- rhombohedral Au1 Co2 Re4 in R-3m: ML-r²SCAN plasma frequency 3.84 eV